Estimated by a model fitted to DFT

{"compound": "I4/mmm Pt2Si(112) on F-43m BeTe(110)", "method": "ML-predicted r2SCAN+rVV10", "remark": "this method failed a lab check: work of separation", "work of interfacial separation [J m⁻²]": 1.36}
{"compound": "P6_222 NbGe2(0001)/Fm-3m LiI(100) interface", "method": "ML-predicted r2SCAN+rVV10", "remark": "this method failed a lab check: work of separation", "work of interfacial separation [J m⁻²]": 0.75}
{"compound": "Pm-3m TbMg(100)/Aem2 Bi2TeO5(100) interface", "method": "ML-predicted r2SCAN+rVV10", "remark": "this method failed a lab check: work of separation", "work of interfacial separation [J m⁻²]": 3.62}
{"compound": "C2/m Nb2Se(100)/P-3m1 NiTe2(0001) interface", "method": "ML-predicted r2SCAN+rVV10", "work of interfacial separation [J m⁻²]": 1.21}
{"compound": "Fm-3m Th(111)/Pnma LaYO3(110) interface", "method": "ML-predicted r2SCAN+rVV10", "remark": "this method failed a lab check: work of separation", "work of interfacial separation [J m⁻²]": 1.52}
{"compound": "I4_1/amd YSi2(101)/P-3m1 Ni2In3(0001) interface", "method": "ML-predicted r2SCAN+rVV10", "work of interfacial separation [J m⁻²]": 2.19}
{"compound": "I-42d AgAlTe2(101)/I4_1/a ZrGeO4(112) interface", "method": "ML-predicted r2SCAN+rVV10", "work of interfacial separation [J m⁻²]": 0.94}
{"compound": "R-3m B6As(10-11)/P2_1/m ZrS3(001) interface", "method": "ML-predicted r2SCAN+rVV10", "work of interfacial separation [J m⁻²]": 1.36}
{"compound": "P6/mmm LaCu2(10-11) on P4/nmm SmSF(001)", "method": "ML-predicted r2SCAN+rVV10", "remark": "this method failed a lab check: work of separation", "work of interfacial separation [J m⁻²]": 1.54}
{"compound": "Pm-3m Cu3Au(100)/P-3m1 BaMg2P2(0001) interface", "method": "ML-predicted r2SCAN+rVV10", "remark": "this method failed a lab check: work of separation", "work of interfacial separation [J m⁻²]": 1.68}
{"compound": "I4/mcm TiSb2(112) on Fd-3m ZrMo2(111)", "method": "ML-predicted r2SCAN+rVV10", "work of interfacial separation [J m⁻²]": 3.91}
{"compound": "Fm-3m ZrB12(100)/I4/mmm TiGa3(112) interface", "method": "ML-predicted r2SCAN+rVV10", "work of interfacial separation [J m⁻²]": 3.27}
{"compound": "Pca21 HfO2(100) on Fm-3m LiI(110)", "method": "ML-predicted r2SCAN+rVV10", "work of interfacial separation [J m⁻²]": 0.7}
{"compound": "Cmcm YSi(010) on Fm-3m Pt(110)", "method": "ML-predicted r2SCAN+rVV10", "work of interfacial separation [J m⁻²]": 5}
{"compound": "Pm-3m TiRu(111)/P-3m1 BaMg2As2(0001) interface", "method": "ML-predicted r2SCAN+rVV10", "remark": "this method failed a lab check: work of separation", "work of interfacial separation [J m⁻²]": 3.1}
{"compound": "I4/mcm Ta2Ni(101)/P-3m1 CaI2(0001) interface", "method": "ML-predicted r2SCAN+rVV10", "remark": "this method failed a lab check: work of separation", "work of interfacial separation [J m⁻²]": 0.38}
{"compound": "Ca(111)/MgTiO3(0001) (ilmenite structure) interface", "method": "ML-predicted r2SCAN+rVV10", "remark": "this method failed a lab check: a work of adhesion's change between two substrates", "work of separation (WoS) [J m⁻²]": 1.83}
{"compound": "Pm-3m TmIn3(110)/Fd-3m Ge(110) interface", "method": "ML-predicted r2SCAN+rVV10", "remark": "this method failed a lab check: work of separation", "work of interfacial separation [J m⁻²]": 1.88}
{"compound": "Pbam Ti9Se2(010) on P6/mmm NbAu2(10-11)", "method": "ML-predicted r2SCAN+rVV10", "work of interfacial separation [J m⁻²]": 2.66}
{"compound": "I-42m V3S(101)/Pmn2_1 WTe2(001) interface", "method": "ML-predicted r2SCAN+rVV10", "work of interfacial separation [J m⁻²]": 1.24}
{"compound": "Fd-3m LaMg2(110)/Pbcn V2C(110) interface", "method": "ML-predicted r2SCAN+rVV10", "work of interfacial separation [J m⁻²]": 2.91}
{"compound": "P-3m1 La2O2S(01-11)/R-3m LaCuO2(01-12) interface", "method": "ML-predicted r2SCAN+rVV10", "work of interfacial separation [J m⁻²]": 0.97}
{"compound": "Fm-3m Co2MnGa(110) on Im-3m Nb(111)", "method": "ML-predicted r2SCAN+rVV10", "work of interfacial separation [J m⁻²]": 4.13}
{"compound": "I-42d CuAlTe2(001) on P42/mnm MgH2(110)", "method": "ML-predicted r2SCAN+rVV10", "work of interfacial separation [J m⁻²]": 0.66}
{"compound": "P6/mmm MgB2(10-11)/Ccce AuSn4(010) interface", "method": "ML-predicted r2SCAN+rVV10", "work of interfacial separation [J m⁻²]": 1.36}
{"compound": "P4_2/mnm V8N(100)/Pm-3m TiRe(110) interface", "method": "ML-predicted r2SCAN+rVV10", "work of interfacial separation [J m⁻²]": 6.5}
{"compound": "R-3m PdCoO2(01-12)/P-1 Nb2Se9(010) interface", "method": "ML-predicted r2SCAN+rVV10", "remark": "this method failed a lab check: work of separation", "work of interfacial separation [J m⁻²]": 0.94}
{"compound": "P63/mmc NiSb(10-11) on Im-3m Nb(100)", "method": "ML-predicted r2SCAN+rVV10", "work of interfacial separation [J m⁻²]": 3.68}
{"compound": "P6_3/mcm Ta5N6(10-10)/Pm-3n Nb3Ge(100) interface", "method": "ML-predicted r2SCAN+rVV10", "work of interfacial separation [J m⁻²]": 4.7}
{"compound": "Fm-3m CaS(100)/Fm-3m MgSe(100) interface", "method": "ML-predicted r2SCAN+rVV10", "work of interfacial separation [J m⁻²]": 1.07}
{"compound": "Mg(0001)/W2B(101) (CuAl2 structure) interface", "method": "ML-predicted r2SCAN+rVV10", "remark": "this method has passed no lab check, and failed one on pairs that react", "work of separation (WoS) [J m⁻²]": 2.81}
{"compound": "Fm-3m Xe(111)/P-3m1 Ho2O2Se(0001) interface", "method": "ML-predicted r2SCAN+rVV10", "work of interfacial separation [J m⁻²]": 0.15}